Estimates, from a fitted model

Columns: ML-estimated electron work function [electron volts]; ML-estimated point of fusion [K]; ML-estimated elastic modulus [GPa]; ML-estimated shear modulus [gigapascals]
RbF₀.₃₁Br₀.₆₉ 3.41 928 20.8 8.2
CuCON 5.28 583 19.6 7.8
Y₄Ge₃ 3.49 1892 108 43.1
Cs2SeI6 5.05 714 14.6 5.7
Zr₂B₃ (space group Cmcm) 3.70 2996 440 188
LaRh 2.92 1487 57 20.2
MnAs₂Ru₂ (space group I4/mmm) 4.68 1476 160 61
Al₃B₄ 4.40 1556 224 91
La₀.₅₃Ce₀.₄₇B₆ (space group Pm3̄m) 2.41 2881 305 129
La₀.₄₉Sr₀.₅₁B₆ 2.63 2722 342 151
Hf₀.₈₂Ta₀.₁₈B 3.78 3130 414 174
AgF3 7.57 505 29.0 11.5
H₆GeCNBr₃ 4.78 422 13.3 5.2
La₀.₄₂Ca₀.₅₈B₆ 2.74 2641 335 146
MgSc₂Si₂ 3.79 1873 163 68
Sn0.1Ca0.9S 3.78 2065 95 39.6